{"formula": "Ta₂Mo₃O₁₄", "sg": "R3̄m, No. 166", "xc": "ML-hybrid DFT (HSE06)", "estimated band gap [eV]": 3.93}
{"formula": "Cs2UPdI2Cl6", "sg": "P-1", "xc": "ML-hybrid DFT (HSE06)", "estimated band gap [eV]": 2.20}
{"formula": "Tl₆MgI₂Br₆", "sg": "Fm3̄m, No. 225", "xc": "ML-hybrid DFT (HSE06)", "estimated band gap [eV]": 3.01}
{"formula": "PtH₂", "sg": "Cmcm, No. 63", "xc": "ML-hybrid DFT (HSE06)", "estimated band gap [eV]": 0.00}
{"formula": "Pt₂TiO₆", "sg": "P3̄1m, No. 162", "xc": "ML-hybrid DFT (HSE06)", "estimated band gap [eV]": 2.36}
{"formula": "K₄Mn₂O₅", "sg": "Fddd, No. 70", "xc": "ML-hybrid DFT (HSE06)", "estimated band gap [eV]": 3.65}
{"formula": "Pb2TiO4", "sg": "P42/mbc", "xc": "ML-G0W0 with spin-orbit coupling", "estimated band gap [eV]": 3.06}
{"formula": "Sr₂MnMoO₆", "sg": "I4/mmm, No. 139", "xc": "ML-hybrid DFT (HSE06)", "estimated band gap [eV]": 1.21}